Estimated by a model fitted to DFT

* Hf₅Te₄(110)/TiS₂(0001): estimated r2SCAN+rVV10 (remark: this method failed a lab check: work of separation) work of separation 1.1 J/m²
* Pm-3n Mo3Si(111) on P3121 BaZnO2(10-10): estimated r2SCAN+rVV10 (remark: this method failed a lab check: work of separation) work of separation 2.5 J/m²
* Pm-3m Ca3SnO(110) on Fm-3m Tl2PtCl6(110): estimated r2SCAN+rVV10 work of separation 1.7 J/m²
* NiAs(101̄0)/AgAlO₂(101̄0): estimated r2SCAN+rVV10 (remark: this method failed a lab check: work of separation) work of separation 0.4 J/m²
* Pt(110)/ThN(100): estimated r2SCAN+rVV10 work of separation 4 J/m²
* TaN-terminated tungsten carbide-type TaN(101̄1)/Ni(111) interface: estimated r2SCAN+rVV10 (remark: this method has passed no lab check, and failed one on pairs that react) work of separation 3.9 J/m²
* Sb₂Te(0001)/SrPd₅(101̄0): estimated r2SCAN+rVV10 work of separation 2.4 J/m²
* HfSi(210)/Cu(111) interface: estimated r2SCAN+rVV10 (remark: this method has passed no lab check, and failed one on pairs that react) work of separation 3 J/m²
* BaCu₂O₂(100)/CaNb₂O₄(010): estimated r2SCAN+rVV10 work of separation 1.2 J/m²
* Y₂C(0001)/Sb₂Te(0001): estimated r2SCAN+rVV10 work of separation 2 J/m²
* PdTe(0001)/SrCuAs(0001): estimated r2SCAN+rVV10 (remark: this method failed a lab check: work of separation) work of separation 1.6 J/m²
* ScSb(100)/YNiBi(100): estimated r2SCAN+rVV10 (remark: this method failed a lab check: work of separation) work of separation 1.5 J/m²
* Fm-3m ZrN(100) on Cmcm CrB(111): estimated r2SCAN+rVV10 work of separation 2.8 J/m²
* FeNi₃(100)/TiAl(110): estimated r2SCAN+rVV10 work of separation 4.9 J/m²
* β-gallia-type Ga₂O₃(100)/Pt₃Sn(111) interface: estimated r2SCAN+rVV10 (remark: this method failed a lab check: a work of adhesion's change between two substrates) work of separation 0.7 J/m²
* C2/m Sr2Ru3O10(10-1) on P4/nmm CaHI(001): estimated r2SCAN+rVV10 (remark: this method failed a lab check: work of separation) work of separation 0.4 J/m²
* I4/mcm Ta2Si(101) on Fm-3m BaTe(100): estimated r2SCAN+rVV10 (remark: this method failed a lab check: work of separation) work of separation 1.1 J/m²
* quartz-type GeO₂(0001)/Nb(110) interface: estimated r2SCAN+rVV10 (remark: this method failed a lab check: a work of adhesion's change between two substrates) work of separation 2.1 J/m²
* TiB₂(101̄2)/TiSi₂(010) [Cmcm]: estimated r2SCAN+rVV10 work of separation 3.6 J/m²
* Nb₂C(100)/Cu₂ZnSiS₄(010): estimated r2SCAN+rVV10 (remark: this method failed a lab check: work of separation) work of separation 2.1 J/m²
* WN(101̄0)/RuAl(111): estimated r2SCAN+rVV10 work of separation 3.3 J/m²
* C2/m CuAl(001) on R-3m Cs2O(10-14): estimated r2SCAN+rVV10 (remark: this method failed a lab check: work of separation) work of separation 0.9 J/m²
* PtAl(111)/CaIr₂P₂(0001): estimated r2SCAN+rVV10 (remark: this method failed a lab check: work of separation) work of separation 2.9 J/m²
* V(110)/NbIr(101): estimated r2SCAN+rVV10 work of separation 5.5 J/m²